Surrogate-model predictions

## ordered Hf₀.₅Zr₀.₅O₂ (Pc), complex formed by Hf-site B and O-site P, atomically ordered alloy
surrogate HSE06 hybrid DFT results
binding energy E_b ((B(Hf)–P(O))′′′′ formed from B(Hf)′′′ + P(O)′, isolated defects minus complex): 0.63 eV

## m-zirconia, complex formed by Zr-site Ba and Zr-site Na
ML-estimated HSE06 hybrid DFT results
remark: shallow levels aren't counted
trap level E_t − E_v (1−/3−): 1.85 eV